Datasheet — hexagonal sodium cadmium bromide NaCdBr$_{3}$ (space group P6$_{3}$/mmc)
ML-estimated fundamental gap ........ 4.3 eV
Datasheet — Cs2ZrBr2.4Cl3.6
ML-estimated fundamental gap ........ 3.9 eV